Machine-learning estimates, not calculations

[estimated HSE06] α-aluminum oxide, Hf incorporated on the Al sublattice paired with interstitial N (Hf_{Al}–Nᵢ): complex binding energy for (Hf_{Al}–Nᵢ)⁰ formed from Hf_{Al}⁺ + Nᵢ⁻ (energy released on pairing) = 1.5 eV
[surrogate r2SCAN] monoclinic hafnia, Nᵢ diffusion, singly positive: migration barrier = 2.44 eV